Compound	Space group	System	Method	Remark	Result
P-3m1 Ta2C(0001) on Ia-3 Gd2O3(110)	-	-	ML-r2SCAN+rVV10 with HSE06 band edges	this method failed a lab check; 4f levels left out	electron barrier 1.26 eV
monoclinic La2InAsSe3 (100) surface	P21/c	from the bulk band edges	ML-hybrid DFT (HSE06)	-	ionization potential 5.25 eV
V4AuGeC2	P-6m2	Ge and C on each other's sites, charge: 0	ML-DFT (r2SCAN)	-	energy to exchange two nearby atoms 2.57 eV
monoclinic Ca2La2O5	C2/m	at 300 kelvin	ML-DFT (r2SCAN)	-	isotopically pure lattice thermal conductivity 3.8 W/(m K)
Sr2BaSi3O9	P-1	-	ML-DFT (r2SCAN)	-	electronic permittivity by r2SCAN 2.78
tetragonal KPd2P4 (001) surface	I4/mmm	-	ML-DFT (r2SCAN)	-	work function 2.79 eV
tetragonal ordered Mg0.25Zn0.75Te	I-42m	-	ML-DFT (r2SCAN)	-	electronic permittivity by r2SCAN 6.93
amorphous Te87Bi13 oxide	-	-	ML-DFT (r2SCAN)	a learned potential made the glass	static dielectric constant 24.2
monoclinic Y4ZrN5	C2/m	-	ML-DFT (r2SCAN)	-	resistivity at 300 K 20.8 μΩ cm
Nd2Tb4O8(O2)	P-1	-	ML-r2SCANh	without LO-TO splitting	top optical phonon 762 cm⁻¹
Y2O3	Pmma	neutral Y vacancy, Y-rich	ML-DFT (r2SCAN)	-	defect formation energy 12.73 eV
rhombohedral Ca3Y2Te3Se2	R3m	-	ML-DFT (r2SCAN)	-	bulk modulus 53 GPa
monoclinic Fr3Cs9Bi6Sb2F36	C2/m	-	ML-r2SCAN and r2SCAN+rVV10	-	static permittivity 12.5
Zr12Tl3FeSnN4	P3m1	-	ML-DFT (r2SCAN)	-	bulk modulus 134 GPa
Hf2ZrPdCu2Al3	Amm2	-	ML-DFT (r2SCAN)	-	bulk modulus 143 GPa
tetragonal HfO2(101)/orthorhombic ScAlN2(110) [wurtzite (10-10)] interface	-	-	ML-r2SCAN+rVV10 with HSE06 band edges	-	valence offset (film less substrate) -1.69 eV
orthorhombic LiTi4V2Ga2O12	Pbcm	-	ML-r2SCAN+U	-	hole mass 9.1 m_e
triclinic Cs2InGa4Hg2Sb7	P-1	-	ML-r2SCAN+rVV10	-	hole mass 0.38 m_e
monoclinic InGaCrF6	C2	-	ML-r2SCAN+U and HSE06	-	electronic permittivity 2.42
rhombohedral Y2Sc6CoSi4Ni3	R-3m	-	ML-DFT (r2SCAN)	-	shear modulus 57 GPa
cubic CsPbBr3(110) covered by tetragonal MoSi2(101), lattice match 2	-	-	ML-r2SCAN+rVV10	this method failed a lab check	work of separation 0.57 J/m²
hexagonal AlB2(0001) covered by orthorhombic Sr2SnS4(100)	-	-	ML-r2SCAN+rVV10	this method failed a lab check	work of separation 0.73 J/m²
monoclinic MnZrS4	C2/m	-	ML-r2SCAN+rVV10	-	plasma frequency 0.83 eV
amorphous SiO2–HfO2 dielectric stack incorporating a layer of Y–Be–O with cation fractions of 75% Y and 25% Be	-	-	ML-DFT (r2SCAN)	a learned potential made the glass; this method failed a lab check; the HfO2 is largely crystalline	threshold shift -0.304 V